formula  symmetry  functional  product of resistivity and mean free path [×10⁻¹⁶ Ω m²]
Pt8CuGa2  C2/m  ML-r²SCAN  13.7